Predictions of a model fitted to DFT for real and hypothetical materials (not calculations).

We ran ML-r²SCAN on ZnTe6O13 [R-3] and found that its hole mass is 5 m_e.
We ran ML-r²SCAN on Ta2Tl3K8O6F9 [I4/mmm] and found that its hole mass is 1.0 m_e.
When NbPbSiO5 [C2/c] is calculated with ML-r²SCAN, the hole mass is 4 m_e.
We ran ML-r²SCAN+rVV10 on SbAuF6 [P-1] and found that its hole mass is 6 m_e.
We ran ML-r²SCAN+rVV10 on Tl2ZrBr6 [I4/mmm] and found that its hole mass is 1.4 m_e.
We ran ML-r²SCAN+U on RhFeV6SrO21 [P312] and found that its hole mass is 11 m_e.
When Ga2LiCsCl8 [R-3] is calculated with ML-r²SCAN, the hole mass is 10 m_e.
We ran ML-r²SCAN+rVV10 on Pb3K2I8 [C2/m] and found that its hole mass is 2.6 m_e.
When PHS2 [Pna21] is calculated with ML-r²SCAN+rVV10, the hole mass is 2.2 m_e.
When Bi2K2CsCl9 [Pmma] is calculated with ML-r²SCAN+rVV10, the hole mass is 1.2 m_e.
When BiP2O6F [P21] is calculated with ML-r²SCAN+rVV10, the hole mass is 3.2 m_e.
When AgLi6RbO4 [Ibam] is calculated with ML-r²SCAN, the hole mass is 2.0 m_e.
We ran ML-r²SCAN+rVV10 on C12H16Hf6Zn [P-1] and found that its hole mass is 2.6 m_e.
We ran ML-r²SCAN on Zn2EuSbO6 [Fm-3m] and found that its hole mass is 3.0 m_e.
When strontium orthoarsenate [P-31m] is calculated with ML-r²SCAN, the hole mass is 4 m_e.
When InBeKCl4 [P21/m] is calculated with ML-r²SCAN+rVV10, the hole mass is 1.5 m_e.
When Sr3Te2Br2 [I213] is calculated with ML-r²SCAN+rVV10, the hole mass is 1.5 m_e.
When NpNa2GeO6 [P42/m] is calculated with ML-r²SCAN, the hole mass is 36 m_e.
We ran ML-r²SCAN+rVV10 on C9H14BrCl3 [P-1] and found that its hole mass is 8 m_e.
When MoRaF6 [P-1] is calculated with ML-r²SCAN+U, the hole mass is 19 m_e.
We ran ML-r²SCAN+rVV10 on CuNa2TlBr4 [Cmcm] and found that its hole mass is 4 m_e.
We ran ML-r²SCAN+rVV10 on C10H18Cu2N4O10 [P-1] and found that its hole mass is 14 m_e.
When NbAgKRbS4 [P-1] is calculated with ML-r²SCAN+rVV10, without spin-orbit coupling, averaged at 300 K, over all directions, the mean hole mass is 2.2 mₑ.
When Ba7I2F12 [I4/mmm] is calculated with ML-r²SCAN, the hole mass is 2.4 m_e.